formula  space group  theory  atomization energy per atom [eV/atom]
barium titanium sulfide  C2/m  ML-r2SCAN+rVV10  5.23
Sc3HfC4  Immm  ML-r2SCAN  6.80
Ag4Sn5Cu  P4/mmm  ML-r2SCAN  3.02
Y4In6Ni2Pd5Ru3  Amm2  ML-r2SCAN  4.53